tetragonal TiAl3(001) on rhombohedral RbDyO2(0001) was studied in ML-r²SCAN+rVV10 with HSE06 band edges (remark: this method failed a lab check; 4f levels left out), where its n-type SBH equals 4.32 eV.

cubic TbHg(100) on trigonal CaMg2N2(0001) was studied in ML-r²SCAN+rVV10 with HSE06 band edges (remark: this method failed a lab check; 4f levels left out), where its n-type SBH equals 1.36 eV.

Fm-3m Al(111) on P-31m SrSb2O6(11-20) was studied in ML-r²SCAN+rVV10 with HSE06 band edges (remark: this method failed a lab check), where its n-type SBH equals 0.47 eV.

hexagonal Mg(0001) on cubic LiI(100) was studied in ML-r²SCAN+rVV10 with HSE06 band edges (remark: this method failed a lab check), where its n-type SBH equals 2.42 eV.